About these data: all values are estimated by a machine-learned model of the named method and are neither calculated nor measured. Some random noise has been added.

The bulk-to-interface transfer energy (dopant energy at the best interface site minus that in the semiconductor) for the amorphous Al0.6Nd0.4O1.5/Si(001) heterointerface hosting Cl at an interstitial site (remark: an idealized interface; a learned potential made the glass), according to estimated r2SCAN, is -2.87 eV.
The estimated r2SCAN result for the solute segregation energy (energy with the dopant at its preferred interface site less that with it in the semiconductor) of substitutional B on the Si site at the interface of Si(001) with an overlayer of Eu (remark: an idealized interface) is -1.3 eV.
For a single Na interstitial placed at the amorphous Sc2O3-on-Si3Ge(001) interface (remark: an idealized interface; a learned potential made the glass), the segregation energy (negative when the best interface site is more stable than a site inside the semiconductor) at the estimated r2SCAN level of theory is -2.8 eV.
Applied to a complex of Te substituting for Ge and the Na_i defect at nearest-neighbour separation in Ge (Fd-3m), estimated HSE06 gives the pair stabilization energy (energy saved by combining two neutral defects into a neutral complex) as about 0.5 eV.
The estimated r2SCAN data give the segregation energy for the Se_Ge substitutional defect at an interface site in the Pt3Si/Ge(111) stack (remark: an idealized interface) as about -1.83 eV.
If estimated HSE06 is used for SiGe, ordered as zinc blende (the real alloy is random) containing the N-on-Ge substitution and one Fe atom in an interstitial position as nearest neighbours (remark: all defects neutral), the resulting pair binding energy is about 1.8 eV.
Property: total binding energy (energy released on assembling the neutral cluster from isolated neutral defects); system: a dopant-vacancy complex of composition STe3V in Si (Fd-3m); estimated HSE06 value: 11.06 eV.
Estimated r2SCAN predicts the relaxed work of separation for NiAl(110) bonded to fluorite-type ThO2(111) with Mg at an areal density of 5.3 nm^-2 in between (remark: not checked against measurements) to be 0.9 J/m2.
For reference, the estimated HSE06 neutral-state binding energy for a complex of the Hf_Ga substitutional defect and As substituting for Sb at nearest-neighbour separation in GaSb is about 0.78 eV.
The value we adopt for the estimated HSE06 defect-pair binding energy (all species neutral, positive for attraction) of an empty Mo lattice site and Mg substituting for Te in adjacent positions in the monolayer MoTe2 lattice is 2.3 eV.
In this work, the relaxed adhesion energy (work per area to split the interface, minimized over which surface keeps the impurity) for Ni2B(112) (CuAl2 structure) covered first with Cr at 13.3 atoms per nm² and then with NiAl(110) (remark: not checked against measurements) at the estimated r2SCAN level is about 3.2 J/m2.
The estimated r2SCAN interface segregation energy (lowest-energy interface site minus semiconductor bulk site) for N substituting for Si at the buried interface of Er-covered SiGe(001) (remark: an idealized interface) is about -4.6 eV.
